Mg2Tc3As3 (I-4c2), As and Tc on each other's sites, charge: 0 | ML-r2SCAN | defect formation energy E_form of a closely spaced antisite pair: 2.66 eV
Ag–Ge–Te glass (8 at.% Ag, 8 at.% Ge and 84 at.% Te) | ML-r2SCAN+rVV10 (remark: a learned potential made the glass) | Young modulus: 23.5 GPa
C6H3N3O9 (Fdd2) | ML-r2SCAN+rVV10 | estimated bandgap: 3.15 eV
tetragonal BeAl2GeN4 (I-42m) | ML-r2SCAN | m_h*: 1.19 mₑ